Calculated results with some random noise added

* 4H-SiC [P63mc], Cl on C's site next to P on C's site: approximate DFT-HSE06 pair binding energy (Cl_C× + P_C• -> (Cl_C–P_C)•, positive means attraction) 0.16 eV
* HfZrO4 [Pc], N on O's site next to Ti on Hf's site, an ordered alloy: approximate DFT-HSE06 pair binding energy (neutral pair from neutral constituents, positive means attraction) 0.17 eV